Rough figures, taken from calculations and perturbed at random.

Note that the approximate DFT-HSE06 (0/-) CTL above the VBM for titanium on the silicon site (Ti_Si) in β-Si3N4 is 3.8 eV.
The table lists the approximate r2SCAN+rVV10 with HSE06 band edges barrier height for holes going from the bottom layer to the top layer for WS2 on Sb2Te3 (remark: this method failed a lab check: barrier for holes) as -0.1 eV.
With exchange and correlation described by approximate DFT-r2SCAN, the migration energy barrier along the [0 1 0] direction for phosphorus diffusing interstitially in orthorhombic yttrium fluoride (YF3) (Pnma, no. 62, orthorhombic, 1- charge state) is 1.41 eV.
For the binding energy Eb (energy released on pairing) for neutral defects for the carbon–vacancy complex (C_N–V_N) in sinoite (Si2N2O) (remark: C_N–v_N(0) can rearrange into a lower defect; C_N–v_N can rearrange into a lower defect; v_N(0) can rearrange into a lower defect; v_N can rearrange into a lower defect), the approximate DFT-HSE06 value is about 1.58 eV.
Here the barrier height for electrons going from the first layer to the second layer for the AlAs0.6875Sb0.3125/GaAs0.625Sb0.375 heterojunction (substrate: GaAs0.625Sb0.375(001)) is given by approximate HSE06 + SOC as about -0.2 eV.
Here the barrier height for electrons going from the substrate to the film for the TaVO5(100)/BaMg2As2(10-11) heterojunction is given by approximate r2SCAN+rVV10 with HSE06 band edges as -1.52 eV.
For gallium diffusing interstitially in cubic Ge (Fd-3m, no. 227, diamond-cubic, 1+ charge state), the migration barrier for 3D diffusion expected from approximate DFT-r2SCAN is about 1.17 eV.
Evaluating the interfacial segregation energy relative to bulk Si0.5Ge0.5 for Se in place of Ge or Si at the interface of Si0.5Ge0.5 on Si(110) (1.19×10¹⁴ per cm²) (remark: the alloy is an ordered stand-in) with approximate DFT-HSE06 gives 0.03 eV.
For an interstitial hydrogen atom (H_i) in tetragonal ZrSiO4 (I41/amd, no. 141), we find the approximate DFT-r2SCAN metastable (0/-) CTL above the VBM to be about 2.29 eV.
Density functional theory with approximate HSE06 + SOC puts the barrier height for holes going from the first layer to the second layer for the Ge/Al0.4375Ga0.5625As heterojunction (substrate: GaAs(110)) at about 1.04 eV.
System: the lithium–hydrogen complex (Li_Zn–H_i) in zincite (ZnO) (remark: a level of Li_Zn(0) may be missing; Li_Zn probably holds its hole too weakly here); functional: approximate DFT-HSE06; binding energy Eb (energy released on pairing) for neutral defects: about 3.59 eV.
Note that the approximate DFT-HSE06 (2-/3-) CTL below the CBM for the hafnium–vacancy complex (Hf_Si–V_N) in β-Si3N4 is about 0.49 eV.
For the complex formed by vanadium on the silicon site and an interstitial hydrogen atom in 4H-SiC, we find the approximate DFT-HSE06 binding energy Eb (energy released on pairing) for vanadium_Si× + H_i′ -> (vanadium_Si-H_i)′ to be 1.19 eV.
With the approximate DFT-HSE06 functional, the metastable (+/0) CTL above the VBM for Si on Ga's site next to a vacancy of Ga in beta-Ga2O3 (C2/m) (remark: the host may rearrange around Si_Ga–v_Ga(+1); Si_Ga–v_Ga can rearrange into a lower defect) works out to 2.49 eV.
System: the In0.5Al0.5As/In0.5Ga0.5As(001) heterojunction with an interfacial H interstitial (sheet concentration of 1.44×10¹⁴ atoms/cm²); functional: approximate DFT-HSE06; interfacial segregation energy relative to bulk In0.5Al0.5As: -0.22 eV.
Next is migration of the Cr_Ru–V_Ru pair in hexagonal Ru (P63/mmc, no. 194, hcp), where approximate DFT-r2SCAN puts the formation energy ΔEf per vacancy at about 2.52 eV.
The approximate DFT-HSE06 binding energy Eb (energy released on pairing) for neutral defects for the arsenic–lithium complex (As_N–Li_Ga) in wurtzite GaN (remark: As_N–Li_Ga can rearrange into a lower defect) is about 1.8 eV.
When the carbon–phosphorus complex (C_N–P_Si) in β-Si3N4 is treated with approximate DFT-HSE06, the (0/2-) CTL below the CBM is about 0.64 eV.
